* ordered BaHgTe0.25Se1.75 [F-43m], Te(Hg): ML-hybrid DFT (HSE06) (remark: further charges may be stable) charge-state transition level (+/0) referenced to the VBM 0.59 eV
* Mg3Te2S [Cc], Te(Mg): ML-hybrid DFT (HSE06) (remark: further charges may be stable) charge-state transition level (+/0) referenced to the VBM 1.04 eV
* BeGeP2 [I-42d], Si on Ge's site: ML-r2SCAN with HSE06 band edges (remark: further charges may be stable) charge-state transition level (+/0) referenced to the VBM 0.01 eV
* SnGa2MgAs4 [I-42m], Sn(Ga): ML-r2SCAN with HSE06 band edges (remark: further charges may be stable) charge-state transition level (+/0) referenced to the VBM 1.15 eV
* PdRb2F6 [Fm-3m], Se(F): ML-r2SCAN with HSE06 band edges (remark: further charges may be stable) charge-state transition level (+/0) referenced to the VBM 2.10 eV
* ordered Cd0.5Zn0.5Se [Pna21], Pd(Se): ML-r2SCAN with HSE06 band edges (remark: further charges may be stable) charge-state transition level (+/0) referenced to the VBM 0.68 eV
* GaZn2PN4 [I-4], N(Zn): ML-DD-RSH-CAM (remark: further charges may be stable) charge-state transition level (+/0) referenced to the VBM 1.80 eV
* Sr3Zr2Sn2O9 [I4122], V on Zr's site: ML-r2SCAN with HSE06 band edges (remark: further charges may be stable) charge-state transition level (+/0) referenced to the VBM 0.69 eV
* CdAg2GeSe3S [Cm], H(i): ML-hybrid DFT (HSE06) (remark: further charges may be stable) charge-state transition level (+/0) referenced to the VBM 1.02 eV
* Hf3As2Se9 [P31m], Se(i): ML-r2SCAN+rVV10 with HSE06 band edges (remark: further charges may be stable) charge-state transition level (+/0) referenced to the VBM 0.27 eV
* W3S2Se4 [P-6m2], H(i): ML-DD-RSH-CAM (remark: further charges may be stable) charge-state transition level (+/0) referenced to the VBM 1.22 eV
* PbCuLa3Se7 [P63], Zr(La): ML-hybrid DFT (HSE06) (remark: further charges may be stable) charge-state transition level (+/0) referenced to the VBM 1.36 eV
* HgBaSe2 [Pmc21], La(Hg): ML-hybrid DFT (HSE06) (remark: further charges may be stable) charge-state transition level (+/0) referenced to the VBM 1.48 eV
* Ti(SeO3)2 [P21/c], Cl on O's site: ML-DD-RSH-CAM (remark: further charges may be stable) charge-state transition level (+/0) referenced to the VBM 3.71 eV
* LuLiTe2 [R-3m], Vac(Te): ML-r2SCAN+rVV10 with HSE06 band edges (remark: further charges may be stable) charge-state transition level (+/0) referenced to the VBM 1.43 eV
* CePu2O6 [P-3m1], interstitial H: ML-r2SCAN with HSE06 band edges (remark: further charges may be stable) charge-state transition level (+/0) referenced to the VBM 2.21 eV
* Cd3Be3Li4Te6S2 [P-1], Te(Cd): ML-DD-RSH-CAM (remark: further charges may be stable) charge-state transition level (+/0) referenced to the VBM 0.87 eV
* lithium hexatitanate [C2/m], N(O): ML-r2SCAN with HSE06 band edges (remark: further charges may be stable) charge-state transition level (+/0) referenced to the VBM 1.40 eV
* hexagonal perovskite Ta4Ba5O15, F(O): ML-r2SCAN with HSE06 band edges (remark: further charges may be stable) charge-state transition level (+/0) referenced to the VBM 4.32 eV
* CuMgP [Pnma], Au(Mg): ML-r2SCAN with HSE06 band edges (remark: further charges may be stable) charge-state transition level (+/0) referenced to the VBM 0.04 eV
* magnesium nitrate [Pa-3], O(i): ML-hybrid DFT (HSE06) (remark: further charges may be stable) charge-state transition level (+/0) referenced to the VBM 1.40 eV
* Sc2CrHfS6 [R3], As on S's site: ML-hybrid DFT (HSE06) (remark: further charges may be stable) charge-state transition level (+/0) referenced to the VBM 0.28 eV
* Ag2Ti4O9 [C2/m], Co on Ti's site: ML-r2SCAN with HSE06 band edges (remark: further charges may be stable) charge-state transition level (+/0) referenced to the VBM 0.41 eV
* CdMg2P2 [P3m1], Al(Mg): ML-hybrid DFT (HSE06) (remark: further charges may be stable) charge-state transition level (+/0) referenced to the VBM 1.61 eV
* Ba(IO3)2·H2O [C2/c], Vac(H): ML-hybrid DFT (HSE06) (remark: further charges may be stable) charge-state transition level (+/0) referenced to the VBM 1.32 eV
* SnMgSi3O9 [P-6c2], Si(Sn): ML-DD-RSH-CAM (remark: further charges may be stable) charge-state transition level (+/0) referenced to the VBM 2.14 eV
* zinc-blende boron nitride, Si(B): ML-hybrid DFT (HSE06) (remark: further charges may be stable) charge-state transition level (+/0) referenced to the VBM 5.52 eV
* AgRbSe4 [P212121], Br(Se): ML-r2SCAN+rVV10 with HSE06 band edges (remark: further charges may be stable) charge-state transition level (+/0) referenced to the VBM 0.63 eV
* K2Ca2BiSb [P4mm], Sb vacancy: ML-DD-RSH-CAM (remark: further charges may be stable) charge-state transition level (+/0) referenced to the VBM 1.93 eV
* chalcopyrite zinc germanium nitride, Vac(N): ML-r2SCAN with HSE06 band edges (remark: further charges may be stable) charge-state transition level (+/0) referenced to the VBM 2.57 eV
* selenium trioxide [Pna21], H(i): ML-r2SCAN with HSE06 band edges (remark: further charges may be stable) charge-state transition level (+/0) referenced to the VBM 2.77 eV
* BaGaSnH [P3m1], Si on Ga's site: ML-hybrid DFT (HSE06) (remark: further charges may be stable) charge-state transition level (+/0) referenced to the VBM 0.82 eV